Surrogate-model predictions (not simulated directly)

With ML-HSE06 with spin–orbit coupling, we obtain for GaAs0.4375Sb0.5625/Ge on Si0.72Ge0.28(001) (remark: this method failed a lab check) a CBM of Ge relative to GaAs₀.₄₃₇₅Sb₀.₅₆₂₅ of -0.03 eV.